Values estimated by a neural network for materials that may not exist.

* SrCaFe2Sb2F2 (P4mm): ML-DFT-r2SCAN (remark: without LO-TO splitting) top zone-centre optical mode 288 cm⁻¹
* TiSn₂O₆ (P4₂/mnm, tetragonal): ML-r²SCANh (remark: without LO-TO splitting) top zone-centre optical mode 793 cm⁻¹
* Mn₃V₃Si₄Ir₂₀ (P4/mmm, tetragonal): ML-DFT-r2SCAN (remark: without LO-TO splitting) top zone-centre optical mode 361 cm⁻¹
* Nd3AsO3 (C2/m): ML-DFT-r2SCAN (remark: without LO-TO splitting) top zone-centre optical mode 524 cm⁻¹
* VScTlCl₆ (P3̄1c, trigonal): ML-r²SCAN+U+rVV10 (remark: without LO-TO splitting) top zone-centre optical mode 333 cm⁻¹
* CrPrTeO₆ (P3̄1c, trigonal): ML-r²SCAN+U (remark: without LO-TO splitting) top zone-centre optical mode 738 cm⁻¹
* TiPtSF₆ (I4̄2d, tetragonal): ML-r²SCAN+U (remark: without LO-TO splitting) top zone-centre optical mode 726 cm⁻¹
* BiFeLaO₄ (Imma, orthorhombic): ML-r²SCAN+U (remark: without LO-TO splitting) top zone-centre optical mode 542 cm⁻¹